Machine-learning estimates, not calculations

Within ML-r²SCAN+rVV10, P63/mmc Mg(0001) on P63/mmc MoTe2(0001) (remark: this method failed a lab check: work of separation) is found to have a work of separation (WoS) of 0.45 J m⁻².
Pb(111) on top of Fe(110) was studied in ML-r²SCAN+rVV10, where its work of separation (WoS) equals 2.48 J m⁻².
ScB₁₂(100) on top of Al(111) was studied in ML-r²SCAN+rVV10, where its work of separation (WoS) equals 2.73 J m⁻².
Within ML-r²SCAN+rVV10, Ti₅Si₄(001) on top of Pt₃Si(110) is found to have a work of separation (WoS) of 4.29 J m⁻².
Within ML-r²SCAN+rVV10, AgAlO₂(101̄0) on top of InP(110) is found to have a work of separation (WoS) of 0.78 J m⁻².
Pb(111) on top of Hf₂Si(101) was studied in ML-r²SCAN+rVV10, where its work of separation (WoS) equals 2.11 J m⁻².
Within ML-r²SCAN+rVV10, Ag(111) on top of KBrO₃(112̄0) (remark: this method failed a lab check: work of separation) is found to have a work of separation (WoS) of 0.63 J m⁻².
Within ML-r²SCAN+rVV10, R-3 Mo3Te4(01-12) on Pm-3m TmAu(110) is found to have a work of separation (WoS) of 1.66 J m⁻².
Within ML-r²SCAN+rVV10, YTaO₄(001) on top of ZnGeN₂(010) is found to have a work of separation (WoS) of 2.38 J m⁻².
ScNi₂(111) on top of hexagonal MoTe₂(0001) was studied in ML-r²SCAN+rVV10 (remark: this method failed a lab check: work of separation), where its work of separation (WoS) equals 1.38 J m⁻².
bcc W(100) on top of Fe₄N(111) was studied in ML-r²SCAN+rVV10, where its work of separation (WoS) equals 5.34 J m⁻².
Within ML-r²SCAN+rVV10, CoGe(001) on top of AgLaOS(001) (remark: this method failed a lab check: work of separation) is found to have a work of separation (WoS) of 2.3 J m⁻².
Within ML-r²SCAN+rVV10, CsBr(100) on top of Cu₂SiS₃(010) is found to have a work of separation (WoS) of 0.3 J m⁻².
Within ML-r²SCAN+rVV10, TiSi(110) on top of LiTl(100) is found to have a work of separation (WoS) of 1.52 J m⁻².
LaRh₂(110) on top of cubic CdSe(110) was studied in ML-r²SCAN+rVV10 (remark: this method failed a lab check: work of separation), where its work of separation (WoS) equals 1.81 J m⁻².
Pa(101) on top of CaZn₂P₂(101̄1) was studied in ML-r²SCAN+rVV10 (remark: this method failed a lab check: work of separation), where its work of separation (WoS) equals 2.16 J m⁻².
SmRh(100) on top of Y₃TaO₇(010) was studied in ML-r²SCAN+rVV10 (remark: this method failed a lab check: work of separation), where its work of separation (WoS) equals 1.77 J m⁻².
HgPo(110) on top of RbI(110) was studied in ML-r²SCAN+rVV10 (remark: this method failed a lab check: work of separation), where its work of separation (WoS) equals 0.28 J m⁻².
Cr₅B₃(101) on top of HoHg(100) was studied in ML-r²SCAN+rVV10, where its work of separation (WoS) equals 3.93 J m⁻².
Within ML-r²SCAN+rVV10, Ce(111)/MgWO₄(010) (remark: this method failed a lab check: a work of adhesion's change between two substrates) is found to have an interfacial cleavage energy of 1.68 J m⁻².
TmTl(111) on top of RbYS₂(101̄4) was studied in ML-r²SCAN+rVV10 (remark: this method failed a lab check: work of separation), where its work of separation (WoS) equals 0.97 J m⁻².
CaHCl(001) on top of RbF(100) was studied in ML-r²SCAN+rVV10, where its work of separation (WoS) equals 0.22 J m⁻².
BeTe(110) on top of LiO(101̄2) was studied in ML-r²SCAN+rVV10, where its work of separation (WoS) equals 0.67 J m⁻².
Within ML-r²SCAN+rVV10, Cu(111)/MoB₂(011̄2) (remark: this method has passed no lab check, and failed one on pairs that react) is found to have an interfacial cleavage energy of 3.23 J m⁻².
TiO(001) on top of Dy(0001) was studied in ML-r²SCAN+rVV10, where its work of separation (WoS) equals 2.92 J m⁻².
Within ML-r²SCAN+rVV10, Pm-3m SrHg(110) on R-3c AlF3(10-14) (remark: this method failed a lab check: work of separation) is found to have a work of separation (WoS) of 0.97 J m⁻².
Os(0001) on top of WSi₂(001) was studied in ML-r²SCAN+rVV10, where its work of separation (WoS) equals 4.38 J m⁻².
Within ML-r²SCAN+rVV10, Co₂FeAl(110) on top of Zn(0001) is found to have a work of separation (WoS) of 2.49 J m⁻².
Within ML-r²SCAN+rVV10, MoSe₂(0001) on top of AgBr(110) is found to have a work of separation (WoS) of 0.4 J m⁻².
Within ML-r²SCAN+rVV10, MgI₂(011̄1) on top of ZnSb(001) is found to have a work of separation (WoS) of 0.21 J m⁻².
Within ML-r²SCAN+rVV10, Nb₂Se₃(101̄) on top of Pd₂Ge(101̄0) is found to have a work of separation (WoS) of 1.15 J m⁻².
P63/mmc PdTe(10-10) on I4/mcm W2B(001) was studied in ML-r²SCAN+rVV10, where its work of separation (WoS) equals 3.22 J m⁻².